These calculated values have been blurred a little, so none is exact.

Turning to Ga-doped a-Ti$_{0.33}$(Si,Ge)0.67/Si$_{0.5}$Ge$_{0.5}$ contact sample 3 (dopant on Si site 1, plane 3, coordination: 1 Ge + 3 Si), the approximate r2SCAN (VASP, unrelaxed, k points: 6) dopant segregation energy referenced to the bulk amounts to about 0.0 eV.
In the case of sample 3 of the Si/amorphous Ni$_{0.50}$Si$_{0.50}$ junction with Si replaced by P at site 1 of the film (neighbour shell of 1 Ni and 3 Si), the dopant segregation energy referenced to the bulk from approximate r2SCAN (Ansatz, on VASP's structure) is about -0.86 eV.
The short answer is that the approximate r2SCAN (VASP, relaxed) dopant segregation energy referenced to the bulk for a substitutional arsenic dopant at the a-Ti$_{0.50}$(Si,Ge)0.50-on-Si$_{0.5}$Ge$_{0.5}$ contact (wide sample 1, atomic layer 4, Si site 1, neighbouring atoms: 2 Ge and 2 Si) is -0.5 eV.
Estimated dopant segregation energy referenced to the bulk for the aluminum impurity occupying silicon site 3 in plane 4, surrounded by 4 Si, at an amorphous Ti$_{0.50}$Si$_{0.50}$ contact on silicon (wide sample 3) (approximate r2SCAN (Ansatz, unrelaxed)): -0.80 eV.
As for In substituting for Si in atomic layer 1 of the interface between amorphous Ti$_{0.50}$Si$_{0.50}$ and Si (site 2, coordinated by 1 Ti and 3 Si, sample 25), the dopant segregation energy referenced to the bulk with approximate r2SCAN (VASP, relaxed, spin orbit: False) comes out at about -2.1 eV.
The dopant segregation energy referenced to the bulk that approximate r2SCAN (Ansatz, on VASP's structure) assigns to the sulfur impurity occupying silicon site 6 in plane 4, surrounded by 4 Si, at an amorphous Ti$_{0.50}$Si$_{0.50}$ contact on silicon (wide sample 8) is -1.31 eV.
Here the dopant segregation energy referenced to the bulk for P replacing Si in atomic plane 1 of the interface between amorphous Ti$_{0.50}$Si$_{0.50}$ and Si (site 5, coordinated to 1 Ti and 4 Si, wide sample 6) is given by approximate r2SCAN (VASP, relaxed, force limit: 0.01) as about -0.16 eV.
Method: approximate r2SCAN (Ansatz, unrelaxed); property: dopant segregation energy referenced to the bulk; structure: the Ga impurity occupying Si site 2 in atomic plane 2 of an amorphous Ti$_{0.50}$(Si,Ge)0.50 contact to Si$_{0.5}$Ge$_{0.5}$ (sample 2, neighbouring atoms: 1 Ti, 2 Ge and 2 Si); value: about -0.61 eV.
Next is In_Si at the a-Ti$_{0.50}$Si$_{0.50}$/Si contact (plane 3, site 2, 4 Si neighbours, sample 9), where approximate r2SCAN (VASP, relaxed, spin orbit: False) puts the dopant segregation energy referenced to the bulk at about -1.2 eV.
The approximate HSE06 + spin-orbit coupling prediction for the dopant segregation energy referenced to the bulk of As_Si at the a-Ni$_{0.50}$Si$_{0.50}$/Si contact (plane 3, site 1, 4 Si neighbours, sample 3) is -1.0 eV.
Approximate r2SCAN (Ansatz, on VASP's structure) predicts the dopant segregation energy referenced to the bulk for Ga substituting for Si in atomic layer 1 of the interface between amorphous Ti$_{0.50}$Si$_{0.50}$ and Si (site 3, coordinated by 2 Ti and 3 Si, sample 15) to be -0.93 eV.
In the approximate HSE06 (VASP, unrelaxed, datasets: semicore) description of substitutional P on Si site 19, coordinated by 7 Ti and 2 Si, on the film side of the interface between Si and amorphous Ti$_{0.50}$Si$_{0.50}$ (wide sample 5), the dopant segregation energy referenced to the bulk is about -0.80 eV.
For the gallium impurity occupying silicon site 3 in plane 5, surrounded by 4 Si, at an amorphous Ti$_{0.50}$Si$_{0.50}$ contact on silicon (wide sample 3), the dopant segregation energy referenced to the bulk expected from approximate HSE06 + spin-orbit coupling is about -0.9 eV.
